Surrogate-model predictions for real and hypothetical materials

| compound | space group | method | conduction-band effective mass [mₑ] |
|---|---|---|---|
| B32H20O4 | P-1 | ML-r²SCAN+rVV10 | 4.0 |
| HgMgO2 | Pbca | ML-HSE06 with spin-orbit coupling where it matters, over all directions | 0.59 |
| Sb(SeO3)Cl | Pnma | ML-DFT-r2SCAN | 1.55 |
| Cs3Nd(PO4)2 | P21/m | ML-DFT-r2SCAN | 0.66 |
| CsCuTlF6 | Imma | ML-DFT-r2SCAN | 1.29 |
| LaF3 | C2/c | ML-r²SCAN+U | 30 |
| Pb3UO6 | C2/c | ML-DFT-r2SCAN | 21.7 |
| NaCoGaF6 | P4/n | ML-r²SCAN+U | 8.2 |
| MnSiO3 | C2/c | ML-r²SCAN+U | 0.46 |
| La2InPaO7 | Imma | ML-DFT-r2SCAN | 6.7 |
| Ca3Te2O9 | R-3c | ML-DFT-r2SCAN | 0.54 |
| SrSeO3 | Pna21 | ML-r²SCAN+rVV10, without spin-orbit coupling, over all directions | 2.30 |
| C9H18N2O2 | P-1 | ML-r²SCAN+rVV10 | 4.6 |
| CaCd4O5 | P-6m2 | ML-r²SCAN, without spin-orbit coupling, over all directions | 0.194 |
| Mo2Se3O | P-6m2 | ML-r²SCAN+rVV10 | 0.62 |
| C10H13ClF2O4 | P21 | ML-r²SCAN+rVV10 | 8.1 |